Predictions of a model fitted to DFT for real and hypothetical materials

| formula | symmetry | method | result |
|---|---|---|---|
| Al2Co3Ta | P-3m1, trigonal | ML-r²SCAN | highest spin moment in any atom-centred sphere 1.1 μB |
| Pt4CoO8 | P212121, orthorhombic | ML-r²SCAN+U | transverse acoustic velocity 2.7 km s⁻¹ |
| BeMgSi2As4 | I-4, tetragonal | ML-r²SCAN+SOC | spin splitting ΔEVB 0.1 meV |
| YCeBr5Cl | Cmce, orthorhombic | ML-r²SCAN+U+rVV10 | magnetic moment per atom 0.12 μB/atom |
| YCuMgTe3 | P21/m | ML-r²SCAN+rVV10 | E(VB) − E(VB−1) 0.14 eV |
| Yb4Se3 | R-3m, rhombohedral | ML-r²SCAN+rVV10 | universal elastic anisotropy (AU) 0.6 |
| AlGaBa2Se5 | Cmc21, orthorhombic | ML-r²SCAN+rVV10 | phonon contribution to the Helmholtz free energy (T = 200 K) -6 meV atom⁻¹ |
| CoYGe2 | Immm, orthorhombic | ML-r²SCAN | luminous transmittance T_lum for a 10 nm thin film 30 % |